A machine-learned model estimated all of the following values to approximate the stated functional; they are not calculations or measurements. Some random noise has been added.

The ML-predicted HSE06 value of the binding energy for the nearest-neighbour pair of an added Cl atom on top of the layer and one vanadium atom adsorbed on the sheet in molybdenum diselenide monolayer (remark: all defects neutral) is 2.9 eV.
In the case of interstitial Fe next to interstitial Ti in beta-Si3N4 (P63/m), the binding energy Eb (neutral defects, > 0 is attractive) from ML-predicted HSE06 is about 2.1 eV.
Evaluating the binding energy (positive if they attract) (between neutral defects) for a defect pair of a vanadium interstitial and a vanadium interstitial in zinc-blende InP with ML-predicted HSE06 gives about 2.2 eV.
In the ML-predicted HSE06 description of the complex formed by Cl at an interstitial site and Fe at an interstitial site (Cl<sub>i</sub>–Fe<sub>i</sub>) in cubic CdTe, the binding energy (positive if they attract) (between neutral defects) is 2.1 eV.
The ML-predicted HSE06 result for the pair binding energy for neutral pair from neutral constituents (isolated defects minus complex) of a defect pair of an Ag-for-Ce substitution and an interstitial Ni atom in ceria (CeO2) is 4.3 eV.
The ML-predicted HSE06 result for the binding energy (positive if they attract) (between neutral defects) of a Mo–As defect pair (Mo$_{i}$–As$_{O}$) in beta-gallium sesquioxide (C2/m) is 2.9 eV.
In this work, the pair binding energy (positive = bound) for neutral pair from neutral constituents for the hydrogen-scandium pair (H<sub>i</sub>–Sc<sub>i</sub>) in beta-Si<sub>3</sub>N<sub>4</sub> at the ML-predicted HSE06 level is 1.53 eV.
Modelling interstitial Cu neighboring a substitutional Sc impurity at the La site in A-La2O3 with ML-predicted HSE06, one finds that the E_b for neutral pair from neutral constituents (isolated defects minus complex) is 0.9 eV.
If ML-predicted HSE06 is used for Se on O's site next to interstitial O in HfO2 (Pca21), the resulting association energy for neutral pair from neutral constituents (isolated defects minus complex) is 0.55 eV.
With exchange and correlation described by ML-predicted HSE06, the Eb (positive means attraction) for neutral defects for the complex formed by Se substituting for As and Al substituting for Ga in GaAs is 0.21 eV.
If ML-predicted HSE06 is used for F on O's site next to interstitial W in rutile GeO2 (P42/mnm), the resulting pair binding energy for neutral pair from neutral constituents (energy cost of separating the pair) is -0.12 eV.
ML-predicted HSE06 puts the binding energy (positive if they attract) (between neutral defects) for In on Zn's site next to interstitial Fe in zinc-blende ZnSe (F-43m) at 0.5 eV.
